Machine-learning estimates, not calculations

Pm-3m ScPt(110) on Fm-3m LiI(111) | estimated r2SCAN+rVV10 (remark: this method failed a lab check: work of separation) | interfacial work of separation: 0.64 J/m^2
Ag(111) on YSi(111) (CrB type) | estimated r2SCAN+rVV10 (remark: this method has passed no lab check, and failed one on pairs that react) | interfacial work of separation: 1.73 J/m^2
R-3m BaTiF6(11-20) on Fm-3m SnTe(100) | estimated r2SCAN+rVV10 | interfacial work of separation: 0.21 J/m^2
YGe3(010)/ErSb(100) junction | estimated r2SCAN+rVV10 | interfacial work of separation: 1.68 J/m^2
HoTl(100)/ErSb(100) junction | estimated r2SCAN+rVV10 | interfacial work of separation: 1.8 J/m^2
TiN(100)/Cu2ZnSiTe4(001) junction | estimated r2SCAN+rVV10 (remark: this method failed a lab check: work of separation) | interfacial work of separation: 1.01 J/m^2
hexagonal Co(0001)/RbLuS2(10-11) junction | estimated r2SCAN+rVV10 (remark: this method failed a lab check: work of separation) | interfacial work of separation: 0.95 J/m^2
Cr3C2(100)/Ca3WO6(10-1) junction | estimated r2SCAN+rVV10 (remark: this method failed a lab check: work of separation) | interfacial work of separation: 2.04 J/m^2
Zr(0001)/TaSi2(0001) junction | estimated r2SCAN+rVV10 | interfacial work of separation: 4.38 J/m^2
WC(10-10)/Pt3Ge(101) junction | estimated r2SCAN+rVV10 | interfacial work of separation: 3.44 J/m^2
SrMg(110)/CuAl(001) junction | estimated r2SCAN+rVV10 | interfacial work of separation: 2.32 J/m^2
Nb3Ge(110)/MgCu2(100) junction | estimated r2SCAN+rVV10 | interfacial work of separation: 3.6 J/m^2
CaSnF6(11-20)/WSe2(0001) junction | estimated r2SCAN+rVV10 | interfacial work of separation: 0.17 J/m^2
SrHg(100)/MgSc2S4(100) junction | estimated r2SCAN+rVV10 (remark: this method failed a lab check: work of separation) | interfacial work of separation: 1.44 J/m^2
Ta4AlC3(0001)/TiSi2(001) [Cmcm] junction | estimated r2SCAN+rVV10 | interfacial work of separation: 4.35 J/m^2
La10Si8O3(10-10)/NdHg(111) junction | estimated r2SCAN+rVV10 | interfacial work of separation: 1.76 J/m^2
V2AlC(0001)/Y5Ge3(0001) junction | estimated r2SCAN+rVV10 | interfacial work of separation: 3.35 J/m^2
TaIrTe4(001)/LaH2(110) junction | estimated r2SCAN+rVV10 | interfacial work of separation: 0.92 J/m^2
TaN(10-11) [P-62m]/BeSe(100) junction | estimated r2SCAN+rVV10 (remark: this method failed a lab check: work of separation) | interfacial work of separation: 1.73 J/m^2
tetragonal MoO2(100)/Li(111) junction | estimated r2SCAN+rVV10 | interfacial work of separation: 2.24 J/m^2
Ag2SiO3(011)/NaI(110) junction | estimated r2SCAN+rVV10 | interfacial work of separation: 1.1 J/m^2
Nb3Si2(110)/Ta2C(0001) junction | estimated r2SCAN+rVV10 | interfacial work of separation: 4.87 J/m^2
Hf(0001) on VC(001) (rock salt type) | estimated r2SCAN+rVV10 (remark: this method has passed no lab check, and failed one on pairs that react) | interfacial work of separation: 4.25 J/m^2
Nb5Ge3(110)/YPd3(111) junction | estimated r2SCAN+rVV10 | interfacial work of separation: 3.33 J/m^2
MgGeP2(001)/BaZrO3(110) junction | estimated r2SCAN+rVV10 | interfacial work of separation: 1.46 J/m^2
Pt3Sn(111) on Mo-ended Mo3Si(110) (A15 type) | estimated r2SCAN+rVV10 (remark: this method has passed no lab check, and failed one on pairs that react) | interfacial work of separation: 3.96 J/m^2
Fm-3m Pb(100) on I4/m Nb4N5(001) | estimated r2SCAN+rVV10 | interfacial work of separation: 0.92 J/m^2
K3OI(100)/BaSnF6(10-10) junction | estimated r2SCAN+rVV10 | interfacial work of separation: 0.88 J/m^2
LiTl(111)/ilmenite-type CaSnO3(0001) junction | estimated r2SCAN+rVV10 (remark: this method failed a lab check: work of separation) | interfacial work of separation: 1.22 J/m^2
polar orthorhombic ZrO2(100)/RuGe(110) junction | estimated r2SCAN+rVV10 | interfacial work of separation: 0.93 J/m^2
TaSi2(10-10)/Er(0001) junction | estimated r2SCAN+rVV10 | interfacial work of separation: 3.57 J/m^2
GdAlO3(100)/CaTiO3(100) junction | estimated r2SCAN+rVV10 | interfacial work of separation: 3.22 J/m^2